Surrogate-model predictions

{"compound": "w-AlN", "system": "Fe on Al's site next to a vacancy of Al", "method": "ML-predicted HSE06", "binding energy (positive if they attract) (between neutral defects) [eV]": 0.27}
{"compound": "monoclinic HfO2", "space_group": "P21/c", "system": "B-on-Hf substitution as a nearest neighbour of Si occupying one Hf site", "method": "estimated HSE06", "binding energy (positive if they attract) (B_Hf(0) + Si_Hf(+1) → B_Hf–Si_Hf(+1)) [eV]": 1.21}